Estimated by a model fitted to DFT

Q: What does ML-estimated r²SCAN+rVV10 give for tetragonal Sn(100) covered by cubic TmIn3(110)?
A: The interfacial work of separation is 1.4 J/m^2.

Q: What does ML-estimated r²SCAN+rVV10 give for tetragonal ZnSnAs2(110) covered by hexagonal Zr5Al3C(10-10) (remark: this method failed a lab check: work of separation)?
A: The interfacial work of separation is 2.3 J/m^2.

Q: What does ML-estimated r²SCAN+rVV10 give for cubic CaS(100) covered by cubic Co3O4(100)?
A: The interfacial work of separation is 1.8 J/m^2.

Task: estimate the ML-estimated r²SCAN+rVV10 result for hexagonal Ru(0001) covered by cubic HfMo2(110).
Answer: interfacial work of separation 5.2 J/m^2

Task: estimate the ML-estimated r²SCAN+rVV10 result for cubic MgSe(100) covered by hexagonal Co(10-10) (remark: this method failed a lab check: work of separation).
Answer: interfacial work of separation 1.5 J/m^2

Q: What does ML-estimated r²SCAN+rVV10 give for monoclinic La2SiO5(100) covered by cubic Bi2Ir2O7(110) (remark: this method failed a lab check: work of separation)?
A: The interfacial work of separation is 1.1 J/m^2.

Q: What does ML-estimated r²SCAN+rVV10 give for orthorhombic CaTiO3(100) covered by cubic NdHg(110) (remark: this method failed a lab check: work of separation)?
A: The interfacial work of separation is 1.9 J/m^2.

Q: What does ML-estimated r²SCAN+rVV10 give for Cmcm ZrGe2(021) on Fm-3m HgPo(110)?
A: The interfacial work of separation is 1.3 J/m^2.

Q: What does ML-estimated r²SCAN+rVV10 give for CuZn(110) on SrF2(110) (fluorite structure) (remark: this method failed a lab check: a work of adhesion's change between two substrates)?
A: The interfacial work of separation is 0.4 J/m^2.

Task: estimate the ML-estimated r²SCAN+rVV10 result for cubic Ta(100) covered by cubic ThN(100).
Answer: interfacial work of separation 2.8 J/m^2

Task: estimate the ML-estimated r²SCAN+rVV10 result for orthorhombic Sb2S3(100) covered by rhombohedral LaAlO3(01-12).
Answer: interfacial work of separation 0.6 J/m^2

Q: What does ML-estimated r²SCAN+rVV10 give for cubic YZn(100) covered by cubic Pd3Sn(100)?
A: The interfacial work of separation is 4 J/m^2.